Rough figures, taken from calculations and perturbed at random

* silicon, As on Si's site next to Zn on Si's site: approximate HSE06 CBM-referenced depth of ε(+1/0) 0.61 eV